Estimates for ideal, clean interfaces

formula, theory, remark, work of separation [J/m²]
tetragonal NbAs(101)/cubic GeTe(110), ML-predicted r²SCAN+rVV10, this method failed a lab check: work of separation, 1.57
R-3m RbLaO2(0001) on P41212 TeO2(110), ML-predicted r²SCAN+rVV10, -, 0.98
P-6m2 WC(11-20) on Pnma LaCrO3(001), ML-predicted r²SCAN+rVV10, this method failed a lab check: work of separation, 2.09
fcc Cu(100)/tetragonal Pd4S(100), ML-predicted r²SCAN+rVV10, -, 3.37
TaN(10-10) [P-62m]/cubic AgCl(100), ML-predicted r²SCAN+rVV10, this method failed a lab check: work of separation, 2
orthorhombic Rh2O3(100)/corundum-type Cr2O3(01-12), ML-predicted r²SCAN+rVV10, -, 3.62
cubic MgAu(111)/hexagonal Hf5Si3(0001), ML-predicted r²SCAN+rVV10, -, 3.54
cubic NiAl(110)/orthorhombic ZrGeTe4(010), ML-predicted r²SCAN+rVV10, this method failed a lab check: work of separation, 0.6
Pm-3m Ti3AlC(100) on F-43m GaSb(110), ML-predicted r²SCAN+rVV10, this method failed a lab check: work of separation, 1.82
Pnma MoGe2(101) on Fm-3m SrF2(111), ML-predicted r²SCAN+rVV10, this method failed a lab check: work of separation, 0.64
hexagonal Mg(10-10)/CaCu5-type ThIr5(11-21), ML-predicted r²SCAN+rVV10, -, 3.38
cubic YB6(110)/monoclinic Nb2Se(001), ML-predicted r²SCAN+rVV10, -, 1.41
P-6m2 WC(10-10) on Fm-3m ZrB12(110), ML-predicted r²SCAN+rVV10, -, 4.24
hexagonal MoP(10-10)/cubic LaPd3(111), ML-predicted r²SCAN+rVV10, -, 2.51
hexagonal WC(10-10)/cubic CoAl(110), ML-predicted r²SCAN+rVV10, -, 4.64
cubic Ni3Ge(100)/orthorhombic SrCaSn(100), ML-predicted r²SCAN+rVV10, this method failed a lab check: work of separation, 1.9